Estimates for ideal, clean interfaces

| formula | functional | remark | work of separation [J/m²] |
|---|---|---|---|
| hexagonal PdTe(0001)/tetragonal Li2CN2(100) stack | ML-r2SCAN+rVV10 | this method failed a lab check: work of separation | 0.39 |
| cubic GaP(110)/hexagonal LiO(11-20) stack | ML-r2SCAN+rVV10 | - | 0.76 |
| F-43m BAs(110) on Pbcn AlTaO4(010) | ML-r2SCAN+rVV10 | - | 0.51 |
| tetragonal WSi2(101)/cubic K2Se(110) stack | ML-r2SCAN+rVV10 | this method failed a lab check: work of separation | 0.75 |
| B1 KF(100)/cubic Si(110) stack | ML-r2SCAN+rVV10 | - | 0.48 |
| B1 MgO(100)/cubic Co3O4(110) stack | ML-r2SCAN+rVV10 | - | 1.22 |
| Pnnm InS(100) on C2/m Sb2AsS2(20-1) | ML-r2SCAN+rVV10 | - | 0.25 |
| face-centered cubic Al(100)/MgCu2-type ScNi2(110) stack | ML-r2SCAN+rVV10 | - | 3.8 |
| full-Heusler Co2MnAl(111)/full-Heusler Co2FeAl(111) stack | ML-r2SCAN+rVV10 | - | 6.4 |
| Cmcm ScGe2(001) on I-42d CuBSe2(101) | ML-r2SCAN+rVV10 | this method failed a lab check: work of separation | 1.41 |
| cubic InSb(111)A/cubic ZrO2(111) stack | ML-r2SCAN+rVV10 | - | 0.53 |
| rutile-type CoF2(101)/rhombohedral NaBiO3(0001) stack | ML-r2SCAN+rVV10 | - | 0.45 |
| hexagonal close-packed Lu(0001)/TiSi2(021) (Cmcm) stack | ML-r2SCAN+rVV10 | - | 3.33 |
| orthorhombic YCuS2(100)/tetragonal BiOI(001) stack | ML-r2SCAN+rVV10 | - | 0.28 |
| rhombohedral Sb2Te2Se(0001)/trigonal CaMg2N2(0001) stack | ML-r2SCAN+rVV10 | - | 0.45 |
| cubic ScAl3(110)/tetragonal Co2B(101) stack | ML-r2SCAN+rVV10 | - | 3.84 |
| Pm-3m FeRh(100) on I-42d CdSiAs2(101) | ML-r2SCAN+rVV10 | this method failed a lab check: work of separation | 2.01 |
| W(110) on top of Si-terminated W5Si3-type Mo5Si3(110) | ML-r2SCAN+rVV10 | this method has passed no lab check, and failed one on pairs that react | 4.3 |
| P4/mmm Ba2Nb5O9(001) on Fm-3m TiC(100) | ML-r2SCAN+rVV10 | - | 2.76 |
| hexagonal Ta2GaC(0001)/orthorhombic CaH2(001) stack | ML-r2SCAN+rVV10 | this method failed a lab check: work of separation | 1.68 |
| body-centered cubic V(100)/cubic TiPtGe(110) stack | ML-r2SCAN+rVV10 | this method failed a lab check: work of separation | 3.55 |
| F-43m GaSb(111)A on P63/mmc BN(0001) | ML-r2SCAN+rVV10 | - | 0.31 |
| RuAl(110) on top of Al2O3(0001) (corundum type) | ML-r2SCAN+rVV10 | this method failed a lab check: a work of adhesion's change between two substrates | 1.39 |
| NaCl-type InTe(100)/fcc Cu(111) stack | ML-r2SCAN+rVV10 | - | 1.49 |